Estimated by a model fitted to DFT

Q: What does estimated HSE give for N on O's site next to Ta on Al's site in α-Al2O3 (R-3c)?
A: The complex binding energy (energy released on pairing) for (N(O)–Ta(Al))^5+ formed from N(O)^3+ + Ta(Al)^2+ is -2 eV.

Q: What does ML-r²SCAN give for interstitial Cr (Cr(i)) diffusion in monoclinic ZrO2 (+2 charge state)?
A: The migration barrier is 2.72 eV.

Task: estimate the ML-HSE result for Si(Ga)–C(i) in zinc-blende GaAs (remark: shallow levels aren't counted).
Answer: (0/+) CTL above the VBM 0.68 eV

Task: estimate the surrogate HSE result for Ag(Hf)–N(i) in monoclinic HfO2.
Answer: complex binding energy (energy released on pairing) for (Ag(Hf)–N(i))^- formed from Ag(Hf)^2- + N(i)^+ 2.53 eV

Task: estimate the ML-estimated HSE result for Al(Si)–As(Si) in 3C-SiC (F-43m).
Answer: complex binding energy (energy released on pairing) for neutral defects 2.43 eV

Task: estimate the ML-estimated HSE result for Al(Zr)–W(Hf) in monoclinic ordered Hf0.5Zr0.5O2 (Pc) (chemically ordered alloy).
Answer: complex binding energy (energy released on pairing) for (Al(Zr)–W(Hf))^0 formed from Al(Zr)^- + W(Hf)^+ 0.39 eV

Task: estimate the estimated HSE result for interstitial S (S(i)) diffusion in fluorite-type CaF2 (neutral).
Answer: migration barrier 0.69 eV

Q: What does ML-predicted HSE give for F(i)–Na(i) in diamond (C)?
A: The complex binding energy (energy released on pairing) for neutral defects is 6.93 eV.

Task: estimate the ML-estimated HSE result for In(Sr)–Te(O) in tetragonal SrTiO3 (I4/mcm) (remark: shallow levels aren't counted).
Answer: (+/3+) CTL above the VBM 1.45 eV

Task: estimate the ML-estimated HSE result for S on O's site next to Sb on Zn's site in wurtzite ZnO (P63mc).
Answer: complex binding energy (energy released on pairing) for neutral defects 0.12 eV

Q: What does surrogate r²SCAN give for Mn migration by the interstitial mechanism in In2O3 (Ia-3) (bixbyite, charge +1)?
A: The migration barrier is 0.75 eV.

Q: What does ML-estimated HSE give for F on O's site next to Lu on Si's site in α-quartz SiO2 (P3221)?
A: The complex binding energy (energy released on pairing) for (F(O)–Lu(Si))^0 formed from F(O)^+ + Lu(Si)^- is 2.69 eV.

Q: What does ML-predicted r²SCAN give for v(Si)-mediated Sc(Si) diffusion in diamond-cubic Si (-1 charge state)?
A: The migration barrier is 2.11 eV.

Task: estimate the ML-predicted HSE result for O(N)–P(N) in wurtzite AlN (P6_3mc).
Answer: complex binding energy (energy released on pairing) for neutral defects 0.44 eV

Task: estimate the ML-estimated HSE result for Cr(i)–O(i) in h-BN (remark: shallow levels aren't counted).
Answer: acceptor ionization energy (-/0) 3.25 eV